Estimates for ideal, clean interfaces

Within ML-r2SCAN+rVV10, a hcp Os(0001)/rhombohedral NaRhO2(0001) stack (remark: this method failed a lab check: work of separation) is found to have a work of separation of 1.13 J/m².
Within ML-r2SCAN+rVV10, a monoclinic Pd7Se2(001)/orthorhombic Rh2O3(100) stack (remark: this method failed a lab check: work of separation) is found to have a work of separation of 1.84 J/m².
an antiperovskite Sr3BiN(110)/rhombohedral RbPrSe2(10-14) stack was studied in ML-r2SCAN+rVV10, where its work of separation equals 0.68 J/m².
R-3m Bi2Te2S(0001) on Fm-3m ZrO2(111) was studied in ML-r2SCAN+rVV10, where its work of separation equals 0.28 J/m².
Within ML-r2SCAN+rVV10, a cubic V3Si(110)/cubic RuAl(110) stack is found to have a work of separation of 4.66 J/m².
a hexagonal Pt2Ge(11-21)/orthorhombic ScAlN2(100) [wurtzite (11-20)] stack was studied in ML-r2SCAN+rVV10 (remark: this method failed a lab check: work of separation), where its work of separation equals 2.1 J/m².
Within ML-r2SCAN+rVV10, Pt(111) on BaWO4(101) (scheelite structure) (remark: this method failed a lab check: a work of adhesion's change between two substrates) is found to have a work of separation of 0.63 J/m².
a tetragonal Hf3Ge2(110)/η′-Cu6Sn5(100) stack was studied in ML-r2SCAN+rVV10, where its work of separation equals 2.91 J/m².
a fcc Cu(111)/trigonal Sm2O2S(01-11) stack was studied in ML-r2SCAN+rVV10 (remark: this method failed a lab check: work of separation), where its work of separation equals 0.98 J/m².
a rhombohedral Ti8C5(0001)/hexagonal K3Sb(0001) stack was studied in ML-r2SCAN+rVV10 (remark: this method failed a lab check: work of separation), where its work of separation equals 0.73 J/m².
Within ML-r2SCAN+rVV10, an α2-Ti3Al(10-10)/hexagonal MnAs(10-10) stack is found to have a work of separation of 2.99 J/m².
a cubic ZrIr3(100)/cubic Si(110) stack was studied in ML-r2SCAN+rVV10 (remark: this method failed a lab check: work of separation), where its work of separation equals 5.87 J/m².